Neural-network predictions for known or invented materials.

When Zr substituting for Ca (Zr_Ca) in orthorhombic Ca3SiO (Imma) is calculated with ML-r2SCAN with HSE06 band edges (remark: further charges may be stable), the trap level E_t − E_v (1+/0) is 0.51 eV.